Estimates, from a fitted model

Columns: ML-estimated bulk modulus B [gigapascals]; ML-estimated Debye temperature θ_D [K]; ML-estimated formation enthalpy [eV per atom]; ML-estimated volume per atom [Å³]; ML-estimated highest phonon frequency [cm⁻¹]
Hf6W7Sn16: 132 252 -0.19 20 231
Cr2SeN: 120 382 -0.59 12.7 564
BaYbPrAl2Se7: 44.6 215 -1.75 27 370
K0.06Cs0.94: 2.12 41.9 -0.09 109 146
Ti0.99V0.01O2: 211 755 -3.26 10.7 820
Fe0.2Co0.8Se1.92: 94 326 -0.40 17.2 287
Cs0.95Er0.05B3: 58 378 -0.09 16.8 1337
BaAs12Ru4: 128 350 -0.47 18.6 304
Ni0.85Rh0.15: 192 431 -0.02 11.4 289
Zn2C: 142 506 0.15 11.8 438
SbSe2: 29.6 172 -0.21 27 254
CsAg3(RhO3)2: 67 198 -0.72 15.9 677
HfAu0.8Al1.2: 146 287 -0.64 17.8 363
DyCuAs: 90 314 -0.95 18.8 213
Al0.7In0.3PO4: 51 488 -2.77 12.7 1234
TbBi2W2ClO10: 71 280 -2.20 15.2 909
LiPtH3: 60 287 -0.32 8.8 1675
CsTiIn3H4N6: 67 347 -0.36 13.5 2035
SrFeNbO4F2 (P21/c): 89 398 -2.94 13.2 876
LuSe4P: 33.5 184 -0.93 26 446
Cd0.2Er0.024F2.8: 9.8 179 -0.74 15.4 964
MgAl2Se4: 44.3 265 -1.24 24 432
SiAg6O5: 77 197 -0.87 14.5 827
BiSe2 (bismuth diselenide): 34.5 150 -0.26 27 252
RhAgSe2: 79 185 -0.35 19.8 231
Tl2Se3: 22.2 125 -0.23 28 221
V4P6O: 159 580 -0.91 13.5 524
TiW2O8: 79 336 -2.46 16.6 1040
Pb0.84Ag0.16Se: 49.1 157 -0.43 27 131
Ag2Mo4O13: 61 272 -1.66 13.5 980
CoCuS2: 98 333 -0.46 16.1 408
NbW: 238 318 -0.07 16.7 239